Machine-learning estimates, not calculations

formula; theory; work of separation W_sep [J/m^2]
film of Nb3Sn (111) [Pm-3n] on FeAl6 (001) [Cmcm]; surrogate r2SCAN+rVV10; 3.95
Pm-3m Ti3AlC(100) on P63/mmc Cr2AlC(0001); surrogate r2SCAN+rVV10; 4.81